Output of a DFT surrogate for possibly hypothetical materials

amorphous In46Ag26Ga16Al12 oxide by ML-r2SCAN+rVV10 (remark: a learned potential made the glass) -> mean coordination of the cations 5.12
Li$_{8}$CeSi$_{6}$O$_{18}$ (space group P$\bar{1}$, no. 2) by ML-r2SCAN -> universal anisotropy index A^U 0.63